Estimates, from a fitted model

For each compound: ML-estimated electrical resistivity [μΩ-cm]; ML-estimated Young's modulus [GPa]; ML-estimated ΔH_f [eV/atom]
Nb0.5V0.5Pd5 is 47.9 192 -0.22
DyAsSe is 231 117 -1.58
BeV2 is 49.5 190 -0.11
YbNbB4 is 36.5 405 -0.77
PrGe2Ru is 101 125 -0.73
Ba6YbAgGe4 is 229 43.8 -0.66
HoPdO is 35.7 142 -2.28
CoFeMnB is 147 288 -0.24
LaTaSb3 is 79 96 -0.71
CsCoSi is 92 27.7 -0.19
Ca2Ga3Ir is 57 100 -0.60
Ti3.47Si0.53 is 98 163 -0.28
SrFe2P4 is 233 169 -0.69
DyRh3N is 47.3 214 -0.75
Sr3CuP is 65 39.8 -0.60
tetragonal Zn50Pt2 (P-4n2, #118) is 13.4 111 -0.13
Se0.25Zr0.75 is 256 130 -0.85
GdNi8Sn3Rh3 is 87 171 -0.36
Ce0.4Si0.6Zr0.8Bi2.03 is 126 72 -0.56
MgCu1.98C0.02 is 7.5 84 -0.10
CaIn5 is 28.2 41.0 -0.28
LaGa3 is 36.7 101 -0.59
Mn7Sn3 is 295 101 -0.08
EuZnPd is 35.6 64 -0.68
Hf0.67Zr0.33B2 is 9.1 535 -1.10
YGa3Pd is 43.1 120 -0.74
Ni2Mo is 22.4 272 -0.08
cubic Li4Bi23 (Pm-3n, #223) is 64 27.8 -0.11
cubic NbZrTaTiC4 (Fm-3m, #225) is 56 485 -0.92
CaSbPt is 39.5 97 -1.01
Zr0.92Ag0.08 is 93 80 -0.06
BaAl6 is 34.0 89 -0.20